Surrogate-model predictions for materials that may not exist

HfNbVCrF12 in #12 by ML-DFT-HSE06 → estimated band gap E_g 1.80 eV
MgSn(BO3)2 in R-3, F on O's site by ML-DD-RSH-CAM (remark: further charges may be stable) → (+/0) CTL above the VBM 6.33 eV
ZnSi8 in #164 by ML-r2SCAN+rVV10 → compression modulus 91 GPa
RbLiHgS2 in I-4m2 by ML-r2SCAN+rVV10 → conduction-band effective mass 0.248 m₀